Surrogate-model predictions

crystal & space group & case & method & remark & result \\
\hline
SiC & F-43m & Ti_i [+2], 3C & surrogate r2SCAN & - & long-range migration barrier 2.54 eV \\
wurtzite ZnO & P63mc & Li-on-Zn substitution immediately neighbouring an interstitial F atom & surrogate HSE06 & - & neutral binding energy 1.51 eV \\
rutile TiO2 & P42/mnm & As_O-Y_Ti pair & ML-estimated HSE06 & - & binding energy (positive if they attract) (between neutral defects) 1.78 eV \\
diamond cubic Si & Fd-3m & Sr on Si's site next to interstitial Cr & ML-estimated HSE06 & shallow levels aren't counted & 0/-1 ionization level above the VBM 0.98 eV \\
InGaZnO4 & P2/m & Nb_In-Sc_Zn pair, an ordered alloy & estimated HSE06 & - & binding energy when E_F lies at mid-gap -0.39 eV \\
zinc-blende ZnS & - & Si atom at an interstitial site [0] & ML-estimated r2SCAN & - & migration barrier 0.78 eV \\
m-ZrO2 & - & Y_Zr-N_i complex & ML-predicted HSE06 & shallow levels aren't counted & thermodynamic charge transition level (+2/+1) from the valence band 1.21 eV \\
monoclinic HfO2 & - & Na on Hf's site next to W on Hf's site & ML-estimated HSE06 & - & neutral complex dissociation energy 4.86 eV \\
zinc-blende SiGe & - & nearest-neighbor pair of a Be atom occupying a Si site and B at a Ge site, an ordered alloy & ML-HSE06 & - & binding energy of the pair in charge state -3 -1.07 eV \\
Hf0.5Zr0.5O2 in hafnia's polar orthorhombic form, with Hf and Zr in alternate (001) planes & - & complex of a Mg_Hf substitution and Mn in place of one Zr atom & ML-HSE06 & shallow levels aren't counted & location of ε(-3/-4) above the valence band edge 3.19 eV \\
rutile GeO2 & P42/mnm & Ba atom occupying a Ge site next to Si replacing a Ge atom & ML-HSE06 & shallow levels aren't counted & transition level above valence band (-1/-2) 1.8 eV \\
ZrSiO4 & I41/amd & Be-on-Zr substitution and a vacancy left by a missing Si atom on neighbouring sites & ML-HSE06 & - & defect-pair binding energy for Be_Zr(-1) + v_Si(0) → Be_Zr–v_Si(-1) 1.28 eV \\
bixbyite In2O3 & Ia-3 & Ca on In's site next to interstitial Cl & ML-HSE06 & shallow levels aren't counted & thermodynamic charge transition level (+1/0) from the valence band 0.41 eV \\
hexagonal La2O3 & - & Mg occupying one La site as a nearest neighbour of Ta on the La sublattice & surrogate HSE06 & - & binding energy (positive if they attract) (between neutral defects) 4.03 eV \\
wurtzite GaN & - & single N interstitial directly beside Cd substituting for Ga & ML-predicted HSE06 & shallow levels aren't counted & ε(+1/0) referenced to the valence band edge 0.96 eV \\
orthorhombic Si2N2O & - & Al on Si's site next to Y on Si's site & ML-estimated HSE06 & shallow levels aren't counted & +1/0 level relative to the VBM 0.42 eV \\
Cu2O & Pn-3m & Lu on Cu's site next to a vacancy of Cu & surrogate HSE06 & - & fixed-charge binding energy for Lu_Cu(+2) + v_Cu(-1) → Lu_Cu–v_Cu(+1) 1.8 eV \\
YF3 & Pnma & Br(F) diffusing via V(F) with charge +1, orthorhombic & surrogate r2SCAN & - & migration enthalpy 1.14 eV \\
wurtzite AlN & - & Fe in place of one Al atom next to Mn replacing an Al atom & ML-estimated HSE06 & - & binding energy, neutral complex from neutral partners 0.23 eV \\
β-Si3N4 & - & nearest-neighbour configuration of the N monovacancy and a single Mn atom replacing Si & surrogate HSE06 & shallow levels aren't counted & ε(0/-1) referenced to the valence band edge 2.32 eV \\
α-quartz SiO2 & - & P_Si-Cu_i complex & estimated HSE06 & shallow levels aren't counted & CBM-referenced depth of ε(+2/0) 3.93 eV \\
zinc-blende GaP & F-43m & F on P's site next to Y on Ga's site & estimated HSE06 & shallow levels aren't counted & transition level above valence band (+1/0) 1.03 eV \\
zinc-blende ZnSe & - & C(i) in charge state 0 & ML-predicted r2SCAN & - & rate-limiting migration barrier 0.98 eV \\
molybdenite (MoS2) & P63/mmc & nearest-neighbor pair of tungsten replacing a molybdenum atom and chlorine in place of one sulfur atom & surrogate HSE06 & - & binding energy (positive if they attract) (Cl_S(+1) + W_Mo(0) → Cl_S–W_Mo(+1)) -0.01 eV \\
diamond-cubic Ge & Fd-3m & extra Fe atom between lattice sites directly beside the Zn-on-Ge substitution & ML-HSE06 & - & binding energy when E_F lies at the valence band's top 1.03 eV \\
tetragonal SrTiO3 & I4/mcm & 1NN complex of the H interstitial with Zn substituting for Ti & ML-HSE06 & - & binding energy (positive if they attract) (Zn_Ti(0) + H_i(+1) → Zn_Ti–H_i(+1)) 0.26 eV \\
rock-salt MgO & - & La_Mg–V_Mg pair, q = -1 & ML-r2SCAN & - & diffusion barrier 3.05 eV \\
alpha-Al2O3 & R-3c & complex of Si at a site normally held by Al and the Li_Al substitutional defect at nearest-neighbour separation & ML-predicted HSE06 & shallow levels aren't counted & +1/0 level relative to the VBM 0.88 eV \\
rhombohedral LaAlO3 & - & first-neighbour pair formed by the Lu_La substitutional defect and the Zn-on-Al substitution & surrogate HSE06 & shallow levels aren't counted & transition level above valence band (0/-1) 0.67 eV \\
CuAu-I ordered InGaAs2 & - & Al substituting for In and substitutional Ta on the Ga site side by side, an ordered alloy & ML-HSE06 & - & binding energy (Fermi level at the conduction band's bottom) 0.01 eV \\
zinc-blende InP & F-43m & W on In's site next to interstitial H & surrogate HSE06 & shallow levels aren't counted & ε(+2/+1) − E_V 0.81 eV \\
monoclinic Ga2O3 & - & extra Mn atom between lattice sites next to Mg substituting for Ga & ML-HSE06 & shallow levels aren't counted & transition level above valence band (0/-1) 4.03 eV \\